Machine-learning estimates, not calculations

Q: What does estimated r²SCAN+rVV10 give for the IrGe4(0001)/Cu(110) interface?
A: The work of separation is 2.61 J/m².

Q: What does estimated r²SCAN+rVV10 give for P63/mcm Hf5Ge3(0001) on I4/mmm Ba2ZnN2(101) (remark: this method failed a lab check: work of separation)?
A: The work of separation is 2.23 J/m².

Q: What does estimated r²SCAN+rVV10 give for the ThNi2(0001)/CsICl2(11-20) interface (remark: this method failed a lab check: work of separation)?
A: The work of separation is 2.66 J/m².

Task: estimate the estimated r²SCAN+rVV10 result for the SnSe(100) [Pnma]/Ag2GeO3(010) interface.
Answer: work of separation 0.85 J/m²

Task: estimate the estimated r²SCAN+rVV10 result for the Ni2Ge(001)/Fe3Al2Si4(010) interface.
Answer: work of separation 4.51 J/m²

Q: What does estimated r²SCAN+rVV10 give for the LaMg3(110)/Sr3P2O8(01-12) interface (remark: this method failed a lab check: work of separation)?
A: The work of separation is 1.1 J/m².

Q: What does estimated r²SCAN+rVV10 give for the interface between Pb(111) and Nb2O5(110) (remark: this method failed a lab check: a work of adhesion's change between two substrates)?
A: The work of separation is 0.52 J/m².

Task: estimate the estimated r²SCAN+rVV10 result for the Rh(111)/LaPt2(111) interface.
Answer: work of separation 4.07 J/m²

Task: estimate the estimated r²SCAN+rVV10 result for the TaRu(111)/SrAgP(0001) interface (remark: this method failed a lab check: work of separation).
Answer: work of separation 3.41 J/m²

Task: estimate the estimated r²SCAN+rVV10 result for the Pd(100)/Ni5Ge3(110) interface.
Answer: work of separation 3.75 J/m²

Task: estimate the estimated r²SCAN+rVV10 result for the K2Se3(110)/SbI3(0001) interface.
Answer: work of separation 0.23 J/m²

Q: What does estimated r²SCAN+rVV10 give for the Cr(110)/Ca2PI(10-14) interface (remark: this method failed a lab check: work of separation)?
A: The work of separation is 1.6 J/m².

Q: What does estimated r²SCAN+rVV10 give for the PdAs2(111)/TaSi2(0001) interface?
A: The work of separation is 2.81 J/m².

Task: estimate the estimated r²SCAN+rVV10 result for the LaNi2(111)/KCl(110) interface (remark: this method failed a lab check: work of separation).
Answer: work of separation 0.43 J/m²

Task: estimate the estimated r²SCAN+rVV10 result for Pm-3m Pd3Sn(100) on P6422 TaSi2(0001).
Answer: work of separation 4.25 J/m²

Task: estimate the estimated r²SCAN+rVV10 result for the cubic CdS(110)/BaMgF4(010) interface.
Answer: work of separation 0.69 J/m²